Surrogate-model predictions

ML-predicted HSE06 run on β-Si3N4 (P63/m), C on Si's site next to Ca on Si's site (remark: shallow levels aren't counted) finished: transition level above valence band (-1/-2) = 2.19 eV
ML-estimated HSE06 run on 4H-SiC (P63mc), F on Si's site next to interstitial F (remark: shallow levels aren't counted) finished: transition level above valence band (+2/+1) = 1.21 eV
ML-predicted HSE06 run on diamond-cubic Ge (Fd3̄m), substitutional Mn adjacent to the Li interstitial (remark: shallow levels aren't counted) finished: transition level below conduction band (+1/0) = 0.51 eV
estimated HSE06 run on polar orthorhombic HfO₂ (Pca2₁), Y incorporated on the Hf sublattice adjacent to the Fe interstitial (remark: shallow levels aren't counted) finished: transition level above valence band (+2/+1) = 2.06 eV
ML-predicted HSE06 run on wurtzite ZnO (P63mc), Al on Zn's site next to Nb on Zn's site finished: binding energy (positive if they attract) (Fermi level at the valence band's top) = -1.25 eV
ML-estimated HSE06 run on zinc-blende GaAs (F4̄3m), Ge incorporated on the Ga sublattice adjacent to the Cu interstitial finished: binding energy (positive if they attract) (Ge_Ga(+1) + Cu_i(+1) → Ge_Ga–Cu_i(+2)) = -0.27 eV
ML-r2SCAN run on SnO2 (P42/mnm), C migration by the vacancy mechanism, rutile, on Sn's site, paired with a vacancy of Sn, charge -4 finished: migration barrier = 2.46 eV
ML-estimated HSE06 run on quartz-type GeO₂, Hf incorporated on the Ge sublattice adjacent to the K interstitial finished: binding energy (positive if they attract) (between neutral defects) = 0.29 eV